Estimated by a model fitted to DFT

1. bixbyite Sc2O3, P–vacancy complex (P(O)–Vac(Sc)): ML-predicted HSE06 complex binding energy (positive if bound) for neutral pair from neutral constituents 7.1 eV
2. monoclinic HfO2 (P21/c), interstitial Cu next to interstitial N: ML-estimated HSE06 complex binding energy (positive if bound) for neutral pair from neutral constituents 3.28 eV
3. wurtzite GaN (P63mc), Y–N complex (Y(Ga)–N(i)): ML-HSE06 complex binding energy (positive if bound) for Y(Ga)^0 + N(i)^0 -> (Y(Ga)-N(i))^0 0.32 eV
4. rock-salt MgO, Be–Li complex (Be(Mg)–Li(i)): ML-estimated HSE06 complex binding energy (positive if bound) for Be(Mg)^1- + Li(i)^1+ + e⁻ -> (Be(Mg)-Li(i))^1- 1.33 eV
5. rutile TiO2 (P42/mnm), Be on Ti's site next to a vacancy of O: ML-estimated HSE06 complex binding energy (positive if bound) for Fermi level at the host's own trapped hole's level 0.69 eV
6. ZB GaAs, Mg–Be complex (Mg(Ga)–Be(i)): ML-predicted HSE06 complex binding energy (positive if bound) for neutral pair from neutral constituents 1.63 eV
7. beta-Ga2O3 (C2/m), P on O's site next to interstitial Cr: ML-estimated HSE06 complex binding energy (positive if bound) for P(O)^1- + Cr(i)^0 -> (P(O)-Cr(i))^1- 0.54 eV
8. wurtzite AlN, Cl–N complex (Cl(N)–N(i)): surrogate HSE06 complex binding energy (positive if bound) for Cl(N)^2+ + N(i)^1- -> (Cl(N)-N(i))^1+ 1.76 eV
9. β-Si3N4 (P63/m), Al–Fe complex (Al(Si)–Fe(i)): ML-estimated HSE06 complex binding energy (positive if bound) for Al(Si)^1- + Fe(i)^1+ -> (Al(Si)-Fe(i))^0 0.86 eV
10. zinc-blende InP (F-43m), O–Ta complex (O(P)–Ta(In)): ML-estimated HSE06 complex binding energy (positive if bound) for neutral pair from neutral constituents 0.66 eV
11. Ca1 F2 (Fm-3m), P–Si complex (P(F)–Si(F)): ML-estimated HSE06 complex binding energy (positive if bound) for P(F)^2- + Si(F)^2- -> (P(F)-Si(F))^4- -0.45 eV
12. diamond (C), Cu–H complex (Cu(i)–H(i)): ML-HSE06 complex binding energy (positive if bound) for Cu(i)^0 + H(i)^1- -> (Cu(i)-H(i))^1- 1.16 eV